Machine-learning estimates, not calculations

Compound	Theory	Remark	Work of separation (WoS) [J/m²]
InTaO₄ (110) with a Ta₆S (101̄) overlayer	ML-estimated r2SCAN+rVV10	this method failed a lab check: work of separation	2.32
BiOI (001) with a Pa (110) overlayer	ML-estimated r2SCAN+rVV10	this method failed a lab check: work of separation	0.89
Bi₂O₂Se (101) with a CaTi₂O₄ (001) overlayer	ML-estimated r2SCAN+rVV10	this method failed a lab check: work of separation	1.64
Co₂AlSi₂ (112̄0) with a NiAl (110) overlayer	ML-estimated r2SCAN+rVV10	-	3.07